Properties predicted by machine learning for materials that may not exist (not calculations)

ML-r2SCAN predicts that Na$_{8}$As$_{2}$S (#12) has a hole mass of 1.1 m₀.
ML-HSE06 predicts that the (0 0 1) face of Ga$_{2}$GeO$_{5}$ (#58) (from the bulk band edges) has an ionisation energy of 9.3 eV.
ML-r2SCAN predicts that Hf$_{3}$Si$_{2}$C (#65) has an estimated band gap of 0.0 eV.
ML-r2SCAN+rVV10 predicts that the Be(0001) (P6$_{3}$/mmc)/SiGe(110) (F-43m) interface (remark: this method failed a lab check) has an interfacial work of separation of 2.0 J m⁻².
ML-HSE06 predicts that Na$_{2}$Li$_{2}$In$_{2}$Tc$_{3}$O$_{11}$ (#164) has an estimated band gap of 2.8 eV.
ML-r2SCAN+rVV10 with HSE06 band edges gives the Cu$_{3}$Au(111)/Y$_{2}$SiO$_{5}$(001) (X2 oxyorthosilicate type) interface an electron Schottky barrier of 3.5 eV.
ML-r2SCAN+rVV10 gives neutral $\mathrm{Vac_{O}}$ in SrPtV$_{2}$O$_{8}$ (#164) (O-rich) a formation enthalpy of 2.6 eV.
ML-r2SCAN gives barium tetragermanate (BaGe$_{4}$O$_{9}$) (#188) an average electron effective mass of 0.4 m₀.
ML-r2SCAN+rVV10 predicts that ordered Rb$_{1.5}$K$_{0.5}$MgCl$_{4}$ (#164) has an estimated band gap of 5.5 eV.
ML-HSE06 + SOC predicts that the Al$_{0.8125}$Ga$_{0.1875}$As$_{0.25}$Sb$_{0.75}$/MgSe$_{1-x}$Te$_{x}$ (x = 0.375) interface, coherently strained to (001)-oriented AlSb (remark: this method failed a lab check) has an E$_{c}$(second layer) - E$_{c}$(first layer) of 0.0 eV.
ML-HSE06 gives Li$_{2}$CaHfO$_{4}$ (#31) an estimated band gap of 6.1 eV.
ML-r2SCAN gives Na$_{4}$CdTe$_{2}$ (#123) a G-modulus of 11 GPa.
ML-HSE06 + SOC gives the In$_{0.4375}$Al$_{0.0625}$Ga$_{0.5}$As/Al$_{0.875}$Ga$_{0.125}$As$_{0.375}$Sb$_{0.625}$ interface, coherently strained to (001)-oriented In$_{0.9375}$Ga$_{0.0625}$P (remark: this method failed a lab check) an E$_{v}$(first layer) - E$_{v}$(second layer) of -0.2 eV.
ML-r2SCAN+rVV10 with HSE06 band edges gives the Sb(0001)/LiF(001) (rock salt type) interface an electron Schottky barrier of 6.3 eV.
ML-r2SCAN predicts that rubidium hydrogen sulphate (RbHSO$_{4}$) (#7) has a ΔE$_{f}$ of -1.7 eV/atom.
ML-r2SCAN with HSE06 band edges predicts that $\mathrm{Cl_{F}}$ in AlSF (#60) (remark: further charges may be stable) has a (+/0) CTL above the VBM of 0.8 eV.
ML-r2SCAN+rVV10 gives amorphous Ta56Si22Cr22 oxide (remark: a learned potential made the glass) a Young's modulus of 77 GPa.
ML-r2SCAN+rVV10 with HSE06 band edges predicts that VN(100) (Fm-3m) on ZnAl$_{2}$Se$_{4}$(100) (I-4) (remark: this method failed a lab check) has an electron Schottky barrier of 0.6 eV.
ML-r2SCAN+rVV10 predicts that LaScTe$_{2}$ (#160) has an incompressibility of 64 GPa.
ML-HSE06 predicts that melt-quenched amorphous Se$_{81}$Ga$_{11}$As$_{8}$ (remark: a learned potential made the glass) has an estimated gap without tail states of 1.9 eV.
ML-r2SCAN gives NbFeRuGa (F-43m) (remark: without LO-TO splitting) a highest optical phonon frequency at Γ of 251 cm^-1.
an ML model of a dielectric-dependent hybrid + SOC gives the YGaO$_{3}$/KNbO$_{3}$ interface, coherently strained to (001)-oriented SrZr$_{0.5}$Ti$_{0.5}$O$_{3}$ (remark: this method failed a lab check) an E$_{c}$(second layer) - E$_{c}$(first layer) of -2.4 eV.
ML-r2SCAN gives Al$_{15}$Fe$_{5}$CoNi$_{3}$ (#10) a Drude plasma frequency of 2.2 eV.
ML-r2SCAN+rVV10 with HSE06 band edges gives P-4m2 AlGaAs2(100) [zincblende (110)] on F-43m SiGe(110) an E$_{v}$(film) - E$_{v}$(substrate) of -0.7 eV.
ML-r2SCAN+rVV10 with HSE06 band edges gives the CoAl(110)/SiO$_{2}$(100) (rutile structure) interface an electron Schottky barrier of 2.8 eV.
ML-HSE06 predicts that SrF$_{3}$ (#11) has an electronic contribution to the dielectric constant of 2.6.
ML-r2SCAN+rVV10 predicts that the (100) surface of FeSb3O6 (Pbca) has an ionisation energy of 5.4 eV.
ML-HSE06 predicts that the (10-10) face of Sm(OH)$_{3}$ (#176) (from the bulk band edges) (remark: 4f levels left out) has an ionisation energy of 6.5 eV.
ML-HSE06+D3 predicts that SrPb$_{15}$O$_{16}$ (#8) has an estimated band gap of 2.6 eV.
ML-r2SCAN with HSE06 band edges predicts that Se vacancy in FeAuSe2 (Pna21) (in the growth that favours it most) (remark: further charges may be stable) has a formation energy (E$_{F}$ = E$_{g}$/2) of 1.7 eV.
ML-r2SCAN+rVV10 gives neptunium(V) chloride (NpCl$_{5}$) (#87) a hole mass of 13 m₀.
an ML model of a dielectric-dependent hybrid + SOC predicts that the K$_{x}$Ag$_{1-x}$TaO$_{3}$ (x = 0.5)/Sr$_{x}$Pb$_{1-x}$ZrO$_{3}$ (x = 0.5) interface, coherently strained to (001)-oriented Ca$_{0.5}$Pb$_{0.5}$HfO$_{3}$ (remark: this method failed a lab check) has an E$_{c}$(second layer) - E$_{c}$(first layer) of 1.4 eV.